Calculated results with some random noise added

When a complex of S at a C site and a C atom at an interstitial site in 4H-SiC is calculated with approximate HSE06 (remark: S_C–C_i(+2) is lower with its parts further apart), the binding energy (attraction positive) for S_C(+2) + C_i(0) → S_C–C_i(+2) is -0.49 eV.

When Cl on the O site next to La replacing an Al atom in α-Al2O3 is calculated with approximate HSE06, the ε(+2/+1) referenced to the valence band edge is 0.14 eV.

When a Ge vacancy beside a Si_Ge substitution in rutile GeO2 is calculated with approximate HSE06 (remark: Si_Ge–v_Ge can rearrange into a lower defect), the CBM-referenced depth of ε(-2/-3) is 1.95 eV.

When the Sc-on-Al substitution immediately neighbouring substitutional Sc on the Al site in 2H-AlN is calculated with approximate HSE06, the binding energy (positive if they attract) (Sc_Al(0) + Sc_Al(0) + e⁻ → Sc_Al–Sc_Al(-1)) is 0.45 eV.